rhodium (001)/TiSi-terminated pentatitanium trisilicide (10−11) stack
functional: ML-r2SCAN+rVV10
remark: this method failed a lab check
work of separation (WoS): 5.32 J m-2

Ti8Al5Cu2Pt4Rh7 in P-6m2
functional: ML-r²SCAN
shear modulus: 74 GPa

Ti4RuBi2 in I4/mcm, No. 140
functional: ML-r²SCAN
ΔEf: -0.37 eV/atom

bilayer CuTe2Cl
functional: ML-r2SCAN+rVV10
remark: this method failed a lab check
interlayer separation energy: 0.329 J m-2

Ca2BiO2(AsO4) in Cmc2_1, No. 36, substitutional Ni impurity at the Bi site, growth conditions most conducive to defect formation
functional: ML-r2SCAN with HSE06 band edges
remark: further charges may be stable
defect formation energy at mid-gap: 1.06 eV

Mg2CoTe2 in I-42d, No. 122, neutral vacancy on the Mg sublattice, under magnesium-rich conditions
functional: ML-r²SCAN
ΔEf: 1.58 eV

LiZn2GaS4 in I-42m, No. 121, substitutional Fe impurity at the Zn site, growth conditions most conducive to defect formation
functional: ML-r2SCAN with HSE06 band edges
remark: further charges may be stable
defect formation energy at mid-gap: 0.19 eV

RuZn5Au6 in Cmmm, No. 65
functional: ML-r²SCAN
Drude plasma frequency: 5.08 eV

Ca3SnO in Pm-3m, N on Sn's site
functional: ML-HSE
remark: further charges may be stable
donor level (1+/0) above Ev: 0.22 eV

Bi3Ga5O12 in Ia-3d, No. 230, H in an interstitial position
functional: an ML model of the study of a defect (r2SCAN, against HSE06's band edges)
remark: further charges may be stable
defect formation energy at mid-gap under the most favorable growth conditions: 1.05 eV

Rb2Ga7Te in Cmce, No. 64
functional: ML-r2SCAN+rVV10
shear modulus: 17.7 GPa

amorphous S71Si23W6 oxide
functional: ML-r2SCAN with HSE06's shift
remark: a learned potential made the glass; this method failed a lab check
predicted Tauc-plot optical bandgap: 4.92 eV